A fitted model's guesses for real and hypothetical materials:

CrThNbO6 in P4_2nm, tetragonal by ML-r2SCAN+U shifted to the HSE06 gap → static index of refraction (electronic only) 2.19
Sc7WB24O48 in P1, triclinic by ML-r2SCAN shifted to the HSE06 gap → real refractive index (589 nm) 1.69
BeMo2O7 in P1, triclinic by ML-r2SCAN with spin–orbit coupling → conduction-band spin splitting Δc 3.9 meV
Ni2WGe3 in R-3m, rhombohedral by ML-r2SCAN → relative change in magnetic moment per unit volumetric strain, (dM/M)/(dV/V) 4.51
Ba2CeP2 in R-3m, rhombohedral by ML-r2SCAN+U → energy advantage of parallel spin alignment over the best alternative arrangement -4 meV per magnetic atom
Pd48BeP15 in Cm, monoclinic by ML-r2SCAN → total solar absorptance of an opaque surface 42.0 %
Sr3SnTa2O9 in P-3m1, trigonal by ML-r2SCAN → Debye temperature 331 K
Sr2CrO3 in C2/c by ML-r2SCAN+rVV10 shifted to the HSE06 gap → direct absorption onset at α = 1 μm⁻¹ 3.09 eV
Rh5Ni in P4/mmm, tetragonal by ML-r2SCAN → DOS at EF with SOC 1.31 per eV per atom
Sr4GdTa2BiO12 in P6_3, hexagonal by ML-r2SCAN → electronic polarisability 36.0 Å³ per formula unit
RuNi7 in P2_1/m, monoclinic by ML-r2SCAN → abs(P(EF)) 59.7 %
MoO3·H2O in P1, triclinic by ML-r2SCAN → max. thickness-mode k² 19.61 %
BaAs2 in I4/mcm by ML-r2SCAN+rVV10 → vib. free energy (600 K) -220 meV/atom
Ba3Ag4Zn4 in C2/m, monoclinic by ML-r2SCAN → bare intraband plasma frequency ħω_p 3.66 eV
MgSe2O7 in P2_1/c, monoclinic, 300 K by ML-r2SCAN → lattice heat conductivity 1.44 W m⁻¹ K⁻¹
(10-11)-oriented TaGeO3 surface in P-31m, trigonal by ML-r2SCAN → filled surface-state level above Ev 0.164 eV